Approximate values from a learned model for known or invented materials.

Compound  Functional  Remark  W_sep [J m-2]
W(110)/TiSi₂(111) (C49 type)  ML-r²SCAN+rVV10  this method failed a lab check  4.3